Surrogate-model predictions

Crystal	Space group	System	Functional	Migration barrier [eV]
SiC	P63mc	N migration by the vacancy mechanism, 4H, on C's site, paired with a vacancy of C, charge 0	estimated DFT (r2SCAN)	3.66